## Pt(001)/YF3(111) stack
ML-r²SCAN+rVV10 results
remark: this method failed a lab check
interface separation energy: 0.62 J/m2

## AgMg(110)/ZnWO4(010) stack
ML-r²SCAN+rVV10 results
remark: this method failed a lab check
interface separation energy: 1.01 J/m2

## Rh(001) on ZnWO4(010) (wolframite structure)
ML-r²SCAN+rVV10 results
remark: this method failed a lab check
interface separation energy: 1.24 J/m2

## Ga(010)/Y-terminated YB2(0001) stack
ML-r²SCAN+rVV10 results
remark: this method failed a lab check
interface separation energy: 2.59 J/m2

## Cd(0001)/polar orthorhombic hafnia-structured HfO2(210) stack
ML-r²SCAN+rVV10 results
remark: this method failed a lab check
interface separation energy: 0.74 J/m2

## Pt3Sn(111)/RuO2(110) stack
ML-r²SCAN+rVV10 results
remark: this method failed a lab check
interface separation energy: 1.67 J/m2

## Sb(0001)/ZnAl2O4(001) stack
ML-r²SCAN+rVV10 results
remark: this method failed a lab check
interface separation energy: 0.36 J/m2

## W(110) on Sc2Si2O7(111) (thortveitite structure)
ML-r²SCAN+rVV10 results
remark: this method failed a lab check
interface separation energy: 1.58 J/m2

## CuAu(101)/B-terminated W2B(001) stack
ML-r²SCAN+rVV10 results
remark: this method failed a lab check
interface separation energy: 2.93 J/m2

## Rh(001) on TiSi2(010) (C54 structure)
ML-r²SCAN+rVV10 results
remark: this method failed a lab check
interface separation energy: 5.19 J/m2

## V(110) on NbB(010) (CrB structure)
ML-r²SCAN+rVV10 results
remark: this method failed a lab check
interface separation energy: 4.90 J/m2

## Cu3Au(111)/Ta2C(01−11) stack
ML-r²SCAN+rVV10 results
remark: this method failed a lab check
interface separation energy: 3.22 J/m2

## Nb(110)/VC(001) stack
ML-r²SCAN+rVV10 results
remark: this method failed a lab check
interface separation energy: 4.04 J/m2

## RuAl(110)/WSi2(001) stack
ML-r²SCAN+rVV10 results
remark: this method failed a lab check
interface separation energy: 4.22 J/m2

## Ir(111)/YF3(111) stack
ML-r²SCAN+rVV10 results
remark: this method failed a lab check
interface separation energy: 0.63 J/m2

## Zn(0001) on SiC(110) (zinc blende structure)
ML-r²SCAN+rVV10 results
remark: this method failed a lab check
interface separation energy: 1.82 J/m2